# Learned estimates of DFT results for real and hypothetical materials (not calculations)

[ML-r2SCAN meta-GGA] Rb2TiP2 (space group Ibam) (remark: without LO-TO splitting): highest optical phonon frequency at Γ = 419 cm-1
[ML-r2SCAN meta-GGA] Rh2Mo3O12 (space group P2_1/c) (remark: without LO-TO splitting): highest optical phonon frequency at Γ = 957 cm-1
[ML-r2SCAN meta-GGA] Mg2Ga2O5 (space group Cmcm) (remark: without LO-TO splitting): highest optical phonon frequency at Γ = 751 cm-1
[ML-r2SCAN meta-GGA] FeTi3O7 (space group P-1) (remark: without LO-TO splitting): highest optical phonon frequency at Γ = 768 cm-1
[ML-r²SCAN+rVV10] CsYHgTe3 (space group Cmcm) (remark: without LO-TO splitting): highest optical phonon frequency at Γ = 166 cm-1
[ML-r²SCAN+U+rVV10] Rb2CuHgCl6 (space group I4/mmm) (remark: without LO-TO splitting): highest optical phonon frequency at Γ = 347 cm-1
[ML-r2SCAN meta-GGA] LaNbO4 (space group I4_1/a) (remark: without LO-TO splitting): highest optical phonon frequency at Γ = 811 cm-1
[ML-r2SCAN meta-GGA] Ba2SiO3(TeO3) (space group R3) (remark: without LO-TO splitting): highest optical phonon frequency at Γ = 882 cm-1
[ML-r2SCAN meta-GGA] RhAgHgGe (space group F-43m) (remark: without LO-TO splitting): highest optical phonon frequency at Γ = 199 cm-1
[ML-r²SCAN+rVV10] C2F6 (space group R-3) (remark: without LO-TO splitting): highest optical phonon frequency at Γ = 1378 cm-1
[ML-r2SCAN meta-GGA] Co2Bi9B6Rh7 (space group R-3m) (remark: without LO-TO splitting): highest optical phonon frequency at Γ = 697 cm-1
[ML-r2SCAN meta-GGA] YNi2Ge2 (space group I4/mmm) (remark: without LO-TO splitting): highest optical phonon frequency at Γ = 264 cm-1
[ML-r2SCAN meta-GGA] Tb2Co2F (space group P6_3/mmc) (remark: without LO-TO splitting): highest optical phonon frequency at Γ = 320 cm-1
[ML-r2SCAN meta-GGA] MgPtF6 (space group R-3) (remark: without LO-TO splitting): highest optical phonon frequency at Γ = 624 cm-1
[ML-r²SCANh] BaLi2P2Pb3O11 (space group P1) (remark: without LO-TO splitting): highest optical phonon frequency at Γ = 1058 cm-1
[ML-r2SCAN meta-GGA] Li2FeO(BO3) (space group P2_1/c) (remark: without LO-TO splitting): highest optical phonon frequency at Γ = 1366 cm-1